Surrogate-model predictions for real and hypothetical materials

PdSb/4H-SiC (0001̄) | ML-DFT (r2SCAN) | interface energy E_int: 1.39 J/m²
GdSi/InAlAs₂ (110) | ML-DFT (r2SCAN) | interface energy E_int: -0.25 J/m²
RhTe on AlGaAs2(110) | ML-DFT (r2SCAN) | interface energy E_int: 0.42 J/m²
TiGe₂/ZnO (0001̄) | ML-DFT (r2SCAN) | interface energy E_int: -1.23 J/m²